Crystal; Symmetry; Functional; Interband ε2 at 1.25 eV
Ag2GaHf2; P-3m1; ML-r²SCAN; 31.5